Surrogate-model predictions for known or invented materials (not calculations):

Task: estimate the ML-r2SCAN result for monoclinic C14H11NO (space group No. 4).
Answer: static dielectric constant 3.89

Task: estimate the ML-r2SCANh result for tetragonal Mg2Sn3HgO9 (space group No. 81).
Answer: static dielectric constant 12.2

Task: estimate the ML-r2SCAN and r2SCAN+rVV10 result for Ac8La4Se3S6N6 (space group P21/m).
Answer: static dielectric constant 21.3

Q: What does ML-r2SCANh give for triclinic ordered Ge3Sb0.25As0.75 (space group No. 2)?
A: The static dielectric constant is 15.5.